We used a machine-learned model to estimate what the named method would give for every value below; these are not calculations or measurements. Some random noise has been added.

Here the impurity-modified work of separation for TiAl(101) in contact with La2SiO5(-101) (X1 oxyorthosilicate structure) across an interface containing Ti at a coverage of 0.90 ML (remark: not checked against measurements) is given by ML-predicted r2SCAN as 1.26 J/m2.
Note that the ML-predicted r2SCAN+rVV10 relaxed separation energy per unit area for the interface between Sn(100) and Si-ended Ti3SiC2(0001) (312 MAX structure) containing 13.3 atoms of H per square nanometre (remark: this method has passed no lab check, and failed one on pairs that react) is 0.6 J/m².
Entry for a film of Ta(110) on MgO(110) (rock salt structure) with an amount of S equivalent to 0.82 ML at the interface (remark: not checked against measurements): ML-predicted r2SCAN relaxed work of separation = 0.7 J/m².
The predicted relaxed work of separation (cost per unit area of detaching the film, with the impurity on the more favourable face) for NiAl(110)/rock salt-type TiC(110) with 8.8 H atoms per square nanometre between film and substrate (remark: not checked against measurements), using ML-predicted r2SCAN, is 1.9 J/m².
When a film of Pt(001) on rutile-type RuO2(110) with 7.1 atoms/nm² of O at the interface (remark: not checked against measurements) is treated with ML-predicted r2SCAN, the relaxed separation work (lower of the values for leaving the impurity on the film or on the substrate) is 1.20 J/m2.
The ML-predicted r2SCAN+rVV10 result for the work of separation (relaxed, with the impurity staying on whichever surface gives the lower energy) of Co(0001) deposited over 10.7 atoms/nm² of F on rhombohedral oxyfluoride-type YOF(0001) (remark: this method failed a lab check: a work of adhesion's change between two substrates) is about 0.52 J/m².
Question: For the interface between Ag(111) and B-ended CuAl2-type W2B(001) containing 7.6 atoms of F per square nanometre (remark: not checked against measurements), what is the relaxed film-substrate work of separation in ML-predicted r2SCAN? Answer: 0.8 J/m2.
Estimated work of separation (relaxed separated slabs minus the joined interface, per unit area, with the impurity on its preferred side) for Rh(111) on Ni2B(101) (CuAl2 structure) with Cl at an areal density of 13.4 nm^-2 where the two meet (remark: this method has passed no lab check, and failed one on pairs that react) (ML-predicted r2SCAN+rVV10): 2.1 J/m2.
Based on ML-predicted r2SCAN+rVV10, the separation energy per unit area (after relaxation, impurity kept on the side that minimizes the energy) for the interface between Nb(110) and B-type pentoxide-type Nb2O5(111) containing a sheet density of 4.0e14 O atoms per cm² (remark: this method failed a lab check: a work of adhesion's change between two substrates) is estimated at 1.6 J/m².
Within the ML-predicted r2SCAN+rVV10 approximation, the work of adhesion (energy per area to part the interface into relaxed surfaces, leaving the impurity where the energy is lower) for the interface between Al(111) and HfC(110) (rock salt structure) containing 0.29 ML of Cl (remark: this method has passed no lab check, and failed one on pairs that react) takes the value 2.31 J/m2.
In the ML-predicted r2SCAN description of an overlayer of Pt(001) on monoclinic tungsten trioxide-type WO3(010) with 1.3e15 B atoms per square centimetre at the buried interface (remark: not checked against measurements), the relaxed work of separation is 0.7 J/m2.
Going by ML-predicted r2SCAN, the impurity-modified work of separation for the Al3Sc(111)/FeB-type HfSi(210) stack with B at 5.7 atoms per nm² between the layers (remark: not checked against measurements) should be 2.6 J/m2.
For Cu(001) on rock salt-type TaN(001) with 1.0e15 C atoms per square centimetre trapped beneath the film (remark: not checked against measurements), the ML-predicted r2SCAN relaxed separation energy per unit area is 2.2 J/m².
Note on a layer of Ru(0001) on a substrate of Si-ended La2SiO5(010) (X1 oxyorthosilicate structure) with S at an areal density of 1.6 nm^-2 sandwiched between them (remark: this method failed a lab check: a work of adhesion's change between two substrates): relaxed separation work (lower of the values for leaving the impurity on the film or on the substrate) with ML-predicted r2SCAN+rVV10 is 1.1 J/m².
Question: For the Au(001)/ζ-Fe2N-type W2C(101) stack with a sheet density of 5.9e14 H atoms per cm² between the layers (remark: not checked against measurements), what is the work of separation (relaxed, with the impurity staying on whichever surface gives the lower energy) in ML-predicted r2SCAN? Answer: about 1.65 J/m2.
ML-predicted r2SCAN+rVV10 work of separation (relaxed, with the impurity staying on whichever surface gives the lower energy) for an overlayer of Ag(111) on Hf-ended aluminium diboride-type HfB2(0001) with Cl impurities at 6.7e14 cm⁻² at the buried interface (remark: this method has passed no lab check, and failed one on pairs that react): 0.6 J/m2.
Q: What is the ML-predicted r2SCAN work of separation (relaxed separated slabs minus the joined interface, per unit area, with the impurity on its preferred side) for the interface between Cu(111) and Nb-ended NbB2(0001) (aluminium diboride structure) containing O at a dose of 1.3e15 cm^-2 (remark: not checked against measurements)? A: 1.0 J/m².
